# Estimates from a network trained on simulations

ML-r2SCAN+rVV10 run on non-crystalline Al15.4Ta14.7Y4.1O65.9 (remark: a learned potential made the glass) finished: formation energy = -3.21 eV/atom